These calculated values have been blurred a little, so none is exact

monoclinic HfO2, 1NN complex of a single La atom replacing Hf with the Cu interstitial by approximate HSE06 -> complex binding energy for total charge +2 1.23 eV
3C-SiC (space group F-43m), complex of a B atom occupying a C site and a vacancy on the Si site by approximate HSE06 (remark: B_C–v_Si(0) can rearrange into a lower defect; v_Si can rearrange into a lower defect) -> association energy for B_C(0) + v_Si(0) → B_C–v_Si(0) 1.92 eV